Sc2TaBC2 (I4mm) was studied in ML-r2SCAN+rVV10, quasi-harmonic to first order, where its r2SCAN-calculated average linear thermal expansivity at T = 300 K equals 6 ppm/K.
Na3TaO4 (C2/c) was studied in ML-DFT-r2SCAN, where its α_V/3 at 300 K equals 19 ppm/K.
Within ML-r2SCAN, quasi-harmonic to first order, Pr3Tm4Be2Au3O17 (P21) is found to have a r2SCAN-calculated average linear thermal expansivity at T = 300 K of 7 ppm/K.
Within ML-DFT-r2SCAN, Pd2PtAs6 (P21/c) is found to have an α_V/3 at 300 K of 8 ppm/K.